ML-HSE06 + SOC gives GaSb/In0.9375Al0.0625As0.75Sb0.25 on In0.8125Ga0.1875As(001) (remark: this method failed a lab check) a band offset VBM(GaSb) − VBM(In$_{0.9375}$Al$_{0.0625}$As$_{0.75}$Sb$_{0.25}$) of 0.4 eV.

ML-HSE06 + SOC gives the junction between GaAs$_{1-x}$Sb$_{x}$ (x = 0.5) and In$_{0.3125}$Al$_{0.6875}$As$_{0.375}$P$_{0.625}$ (substrate: GaAs(001)) (remark: this method failed a lab check) a band offset VBM(GaAs$_{0.5}$Sb$_{0.5}$) − VBM(In$_{0.3125}$Al$_{0.6875}$As$_{0.375}$P$_{0.625}$) of 1.3 eV.

ML-HSE06 + SOC gives the junction between AlP and In$_{x}$Al$_{1-x}$As (x = 0.5625) (substrate: InP(110)) (remark: this method failed a lab check) a band offset VBM(AlP) − VBM(In$_{0.5625}$Al$_{0.4375}$As) of -0.5 eV.

ML-HSE06 + SOC gives the junction between In$_{x}$Ga$_{1-x}$As (x = 0.125) and In$_{x}$Al$_{1-x}$P (x = 0.5625) (substrate: GaP(001)) (remark: this method failed a lab check) a band offset VBM(In$_{0.125}$Ga$_{0.875}$As) − VBM(In$_{0.5625}$Al$_{0.4375}$P) of 0.8 eV.

ML-HSE06 + SOC gives the junction between InAs and In$_{0.75}$Ga$_{0.25}$As$_{0.8125}$Sb$_{0.1875}$ (substrate: InAs(001)) (remark: this method failed a lab check) a band offset VBM(InAs) − VBM(In$_{0.75}$Ga$_{0.25}$As$_{0.8125}$Sb$_{0.1875}$) of -0.2 eV.

ML-HSE06 + SOC gives the junction between Al$_{0.3125}$Ga$_{0.6875}$As$_{0.75}$Sb$_{0.25}$ and GaSb (substrate: In$_{0.6875}$Al$_{0.3125}$As(110)) (remark: this method failed a lab check) a band offset VBM(Al$_{0.3125}$Ga$_{0.6875}$As$_{0.75}$Sb$_{0.25}$) − VBM(GaSb) of -0.6 eV.

ML-HSE06 + SOC predicts that Al0.625Ga0.375As/In0.625Ga0.375As0.75P0.25 on In0.1875Al0.8125As(001) (remark: this method failed a lab check) has a band offset VBM(Al$_{0.625}$Ga$_{0.375}$As) − VBM(In$_{0.625}$Ga$_{0.375}$As$_{0.75}$P$_{0.25}$) of -0.3 eV.

ML-HSE06 + SOC predicts that the junction between In$_{x}$Al$_{1-x}$Sb (x = 0.875) and AlSb (substrate: In$_{0.5}$Al$_{0.5}$Sb(001)) (remark: this method failed a lab check) has a band offset VBM(In$_{0.875}$Al$_{0.125}$Sb) − VBM(AlSb) of 0.4 eV.

ML-HSE06 + SOC gives In0.25Ga0.75Sb/In0.75Al0.25As0.75Sb0.25 on GaSb(001) (remark: this method failed a lab check) a band offset VBM(In$_{0.25}$Ga$_{0.75}$Sb) − VBM(In$_{0.75}$Al$_{0.25}$As$_{0.75}$Sb$_{0.25}$) of 0.6 eV.

ML-HSE06 + SOC predicts that AlAs/In0.25Al0.75As on In0.125Ga0.875As(001) (remark: this method failed a lab check) has a band offset VBM(AlAs) − VBM(In$_{0.25}$Al$_{0.75}$As) of -0.2 eV.

ML-HSE06 + SOC gives the junction between In$_{x}$Ga$_{1-x}$As (x = 0.5) and Zn$_{0.5625}$Cd$_{0.4375}$S$_{0.5625}$Te$_{0.4375}$ (substrate: MgS$_{0.875}$Se$_{0.125}$(001)) (remark: this method failed a lab check) a band offset VBM(In$_{0.5}$Ga$_{0.5}$As) − VBM(Zn$_{0.5625}$Cd$_{0.4375}$S$_{0.5625}$Te$_{0.4375}$) of 0.5 eV.

ML-HSE06 + SOC predicts that the junction between In$_{x}$Al$_{1-x}$As (x = 0.9375) and In$_{x}$Ga$_{1-x}$Sb (x = 0.6875) (substrate: GaSb(110)) (remark: this method failed a lab check) has a band offset VBM(In$_{0.9375}$Al$_{0.0625}$As) − VBM(In$_{0.6875}$Ga$_{0.3125}$Sb) of -0.9 eV.

ML-HSE06 + SOC gives Ge0.90625Sn0.09375/Si0.78125Ge0.21875 on Si0.75Ge0.25(001) (remark: this method failed a lab check) a band offset VBM(Ge$_{0.90625}$Sn$_{0.09375}$) − VBM(Si$_{0.78125}$Ge$_{0.21875}$) of 1.0 eV.

ML-HSE06 + SOC gives the junction between In$_{0.625}$Al$_{0.375}$As$_{0.25}$P$_{0.75}$ and In$_{x}$Ga$_{1-x}$As (x = 0.4375) (substrate: GaAs(001)) (remark: this method failed a lab check) a band offset VBM(In$_{0.625}$Al$_{0.375}$As$_{0.25}$P$_{0.75}$) − VBM(In$_{0.4375}$Ga$_{0.5625}$As) of -0.6 eV.

ML-HSE06 + SOC gives the junction between In$_{0.6875}$Ga$_{0.3125}$As$_{0.375}$P$_{0.625}$ and Zn$_{x}$Mg$_{1-x}$Se (x = 0.375) (substrate: InP(001)) (remark: this method failed a lab check) a band offset VBM(In$_{0.6875}$Ga$_{0.3125}$As$_{0.375}$P$_{0.625}$) − VBM(Zn$_{0.375}$Mg$_{0.625}$Se) of 1.2 eV.

ML-HSE06 + SOC predicts that Hg0.5Zn0.125Mg0.375S0.375Se0.5Te0.125/InAs on In0.75Al0.25As(001) (remark: this method failed a lab check) has a band offset VBM(Hg$_{0.5}$Zn$_{0.125}$Mg$_{0.375}$S$_{0.375}$Se$_{0.5}$Te$_{0.125}$) − VBM(InAs) of -0.7 eV.

ML-HSE06 + SOC predicts that GaAs0.625P0.375/ZnS0.875Te0.125 on AlP(001) (remark: this method failed a lab check) has a band offset VBM(GaAs$_{0.625}$P$_{0.375}$) − VBM(ZnS$_{0.875}$Te$_{0.125}$) of 0.9 eV.

ML-HSE06 + SOC predicts that the junction between Hg$_{x}$Zn$_{1-x}$Se (x = 0.5) and Al$_{0.1875}$Ga$_{0.8125}$As$_{0.9375}$Sb$_{0.0625}$ (substrate: GaAs(001)) (remark: this method failed a lab check) has a band offset VBM(Hg$_{0.5}$Zn$_{0.5}$Se) − VBM(Al$_{0.1875}$Ga$_{0.8125}$As$_{0.9375}$Sb$_{0.0625}$) of -0.3 eV.

ML-HSE06 + SOC predicts that Si0.8125Ge0.1875/Si0.5Ge0.5 on Ge(001) (remark: this method failed a lab check) has a band offset VBM(Si$_{0.8125}$Ge$_{0.1875}$) − VBM(Si$_{0.5}$Ge$_{0.5}$) of -0.1 eV.

ML-HSE06 + SOC gives the junction between InAs$_{1-x}$P$_{x}$ (x = 0.8125) and InAs (substrate: InAs(001)) (remark: this method failed a lab check) a band offset VBM(InAs$_{0.1875}$P$_{0.8125}$) − VBM(InAs) of -0.2 eV.

ML-HSE06 + SOC gives the junction between Al$_{x}$Ga$_{1-x}$P (x = 0.8125) and GaAs$_{0.3125}$P$_{0.4375}$Sb$_{0.25}$ (substrate: GaAs(001)) (remark: this method failed a lab check) a band offset VBM(Al$_{0.8125}$Ga$_{0.1875}$P) − VBM(GaAs$_{0.3125}$P$_{0.4375}$Sb$_{0.25}$) of -1.0 eV.

ML-HSE06 + SOC gives the junction between AlAs$_{1-x}$P$_{x}$ (x = 0.8125) and In$_{0.25}$Al$_{0.0625}$Ga$_{0.6875}$P (substrate: InP(001)) (remark: this method failed a lab check) a band offset VBM(AlAs$_{0.1875}$P$_{0.8125}$) − VBM(In$_{0.25}$Al$_{0.0625}$Ga$_{0.6875}$P) of -0.4 eV.

ML-HSE06 + SOC gives In0.375Ga0.625As0.125Sb0.875/InAs0.125P0.3125Sb0.5625 on Si(110) (remark: this method failed a lab check) a band offset VBM(In$_{0.375}$Ga$_{0.625}$As$_{0.125}$Sb$_{0.875}$) − VBM(InAs$_{0.125}$P$_{0.3125}$Sb$_{0.5625}$) of 0.2 eV.

ML-HSE06 + SOC gives the junction between In$_{x}$Ga$_{1-x}$As (x = 0.625) and AlAs$_{1-x}$Sb$_{x}$ (x = 0.6875) (substrate: InP(001)) (remark: this method failed a lab check) a band offset VBM(In$_{0.625}$Ga$_{0.375}$As) − VBM(AlAs$_{0.3125}$Sb$_{0.6875}$) of -0.2 eV.

ML-HSE06 + SOC predicts that the junction between In$_{x}$Ga$_{1-x}$As (x = 0.9375) and AlSb (substrate: InP(001)) (remark: this method failed a lab check) has a band offset VBM(In$_{0.9375}$Ga$_{0.0625}$As) − VBM(AlSb) of -0.3 eV.

ML-HSE06 + SOC gives GaAs0.875Sb0.125/In0.5625Al0.4375As on InP(001) (remark: this method failed a lab check) a band offset VBM(GaAs$_{0.875}$Sb$_{0.125}$) − VBM(In$_{0.5625}$Al$_{0.4375}$As) of 0.5 eV.

ML-HSE06 + SOC gives the junction between GaAs$_{1-x}$Sb$_{x}$ (x = 0.4375) and InP (substrate: AlP$_{0.875}$Sb$_{0.125}$(110)) (remark: this method failed a lab check) a band offset VBM(GaAs$_{0.5625}$Sb$_{0.4375}$) − VBM(InP) of 0.9 eV.

ML-HSE06 + SOC predicts that the junction between MgSe and GaAs$_{1-x}$Sb$_{x}$ (x = 0.8125) (substrate: Ge(110)) (remark: this method failed a lab check) has a band offset VBM(MgSe) − VBM(GaAs$_{0.1875}$Sb$_{0.8125}$) of -2.5 eV.

ML-HSE06 + SOC gives the junction between In$_{0.4375}$Al$_{0.375}$Ga$_{0.1875}$As and In$_{0.0625}$Al$_{0.75}$Ga$_{0.1875}$As$_{0.3125}$P$_{0.6875}$ (substrate: GaAs$_{0.25}$P$_{0.75}$(001)) (remark: this method failed a lab check) a band offset VBM(In$_{0.4375}$Al$_{0.375}$Ga$_{0.1875}$As) − VBM(In$_{0.0625}$Al$_{0.75}$Ga$_{0.1875}$As$_{0.3125}$P$_{0.6875}$) of 0.8 eV.

ML-HSE06 + SOC gives the junction between Al$_{0.625}$Ga$_{0.375}$As$_{0.125}$P$_{0.875}$ and MgS (substrate: InP(001)) (remark: this method failed a lab check) a band offset VBM(Al$_{0.625}$Ga$_{0.375}$As$_{0.125}$P$_{0.875}$) − VBM(MgS) of 2.0 eV.

ML-HSE06 + SOC predicts that the junction between Ge and In$_{0.3125}$Al$_{0.6875}$As$_{0.875}$P$_{0.125}$ (substrate: Si$_{0.75}$Ge$_{0.25}$(110)) (remark: this method failed a lab check) has a band offset VBM(Ge) − VBM(In$_{0.3125}$Al$_{0.6875}$As$_{0.875}$P$_{0.125}$) of 0.9 eV.

ML-HSE06 + SOC predicts that In0.9375Al0.0625As0.125P0.875/AlAs0.375Sb0.625 on InP(001) (remark: this method failed a lab check) has a band offset VBM(In$_{0.9375}$Al$_{0.0625}$As$_{0.125}$P$_{0.875}$) − VBM(AlAs$_{0.375}$Sb$_{0.625}$) of -0.6 eV.